Predictions of a model fitted to DFT (not calculations):

YCo3Os2 (P6/mmm) by ML-r2SCAN => shear modulus G 60 GPa
rhombohedral RhGeSe (R3m) by ML-r²SCANh (remark: without LO-TO splitting) => highest Γ-point phonon frequency 285 cm-1
triclinic CaPF₇ (P1̄) by ML-r2SCAN (remark: without LO-TO splitting) => highest Γ-point phonon frequency 883 cm-1
hexagonal Ni₁₃Th₃B₂ (P6/mmm) by ML-r2SCAN => estimated energy gap 0.0 eV